compound & space group & theory & remark & top zone-centre optical mode [cm⁻¹] \\
\hline
tetragonal AlAuS$_{2}$ & P-4m2 & ML-r2SCAN & without LO-TO splitting & 458 \\
trigonal Bi$_{2}$EuMg$_{2}$ & P-3m1 & ML-r2SCAN+rVV10 & without LO-TO splitting & 223 \\